Estimates, from a fitted model

For each compound: ML-estimated enthalpy of formation [eV atom⁻¹]; ML-estimated Debye temperature Θ_D [K]; ML-estimated melting point [kelvin]; ML-estimated Young's modulus [GPa]
RhCsO<sub>2</sub>: -1.24 215 1400 53
V<sub>0.99</sub>Be<sub>0.01</sub>H<sub>1.5</sub>: -0.21 640 1300 171
SbF<sub>5</sub> (antimony(V) fluoride): -2.26 234 370 34.3
Cr<sub>3</sub>Rb<sub>2</sub>Cs<sub>2</sub>CO<sub>13</sub>: -1.95 215 850 25.3
Be<sub>13</sub>Mn: -0.07 1049 1700 286
Ga<sub>4</sub>Nd: -0.51 293 1100 97
trigonal InCo<sub>2</sub>F<sub>9</sub> (P-3m1): -2.31 304 890 53
Zn2Si: -0.06 413 990 125